In place of calculations or measurements, all entries below give a machine-learned model's estimate of what the named method would yield. Some random noise has been added.

The ML-predicted r²SCAN value of the segregation energy for one S atom in an interstitial position at an interface site in the Pd/Si(001) stack (remark: an idealized interface) is -2.3 eV.
With the ML-predicted r²SCAN functional, the relaxed work of separation (impurity left on the energetically preferred surface) for a layer of Ta(110) on a substrate of In2O3(110) (bixbyite structure) with B impurities at 4.1e14 cm⁻² sandwiched between them (remark: not checked against measurements) works out to 2.61 J m-2.
The ML-predicted r2SCAN+rVV10 functional places the relaxed separation work (lower of the values for leaving the impurity on the film or on the substrate) for an interface holding 5.6 atoms of Cl per square nanometre between Cd(0001) and HfO2(001) (tetragonal zirconia structure) (remark: this method failed a lab check: a work of adhesion's change between two substrates) at 0.8 J m-2.
ML-predicted r²SCAN segregation energy (best interface site versus semiconductor bulk, negative values favour pile-up) for the Au interstitial where HfN meets Si(001) (remark: an idealized interface): -1.6 eV.
ML-predicted HSE06 | a pair made of a sulfur interstitial defect and manganese at the indium position (S_i–Mn_In) in zinc blende indium phosphide (F-43m, no. 216) | binding energy (positive if they attract) (between neutral defects) | about 0.9 eV
ML-predicted r²SCAN predicts the segregation energy (dopant energy at the best interface site minus that inside the semiconductor) for an interstitial Hf atom sitting between the Ni3Ge (Cu3Au type) film and the Si(001) surface (remark: an idealized interface) to be -2.7 eV.
Q: What is the ML-predicted r²SCAN relaxed interfacial work of separation for Al(111) in contact with HfSi2(101) (C49 type) across an interface containing F at 10.0 atoms per nm² (remark: not checked against measurements)? A: 0.9 J m-2.
Going by ML-predicted r2SCAN+rVV10, the work of separation for Ag(111) on LaOBr(001) (matlockite type) with B at 9.3 atoms per nm² between them (remark: this method failed a lab check: a work of adhesion's change between two substrates) should be 0.4 J m-2.
The bulk-to-interface segregation energy obtained with ML-predicted r²SCAN for the Te-on-Ge substitution at the boundary between Ge(001) and a film of Lu3Si5 (AlB2 type with ordered vacancies) (remark: an idealized interface) is -2.6 eV.
This section concerns Cl at an interstitial site at the interface of Ge(110) with an overlayer of NiSi2 (remark: an idealized interface), whose segregation energy (final minus initial energy as the dopant leaves the semiconductor interior for the best interface site) in ML-predicted r²SCAN is -2.2 eV.
If you need the segregation energy (dopant energy at the best interface site minus that inside the semiconductor) for an interface between Ni2Ge (Co2Si type) and Si(110) containing a single vanadium interstitial (remark: an idealized interface), ML-predicted r²SCAN gives about -2.2 eV.
As for Nb on Si's site next to interstitial Na in zinc-blende SiGe (F-43m, an ordered alloy), the binding energy of the complex for neutral pair from neutral constituents (energy cost of separating the pair) with ML-predicted HSE06 comes out at 1.52 eV.
Modelling In on a host lattice site placed at the Ca5Au3-on-Ge(111) interface (remark: an idealized interface) with ML-predicted r²SCAN, one finds that the segregation energy (minimum dopant energy over interface sites minus its energy within the semiconductor) is -1.1 eV.
ML-predicted HSE06 | Se on Ge's site next to interstitial N in zinc-blende SiGe (F-43m, an ordered alloy) | E_bind (positive = bound) for neutral defects | 1.7 eV
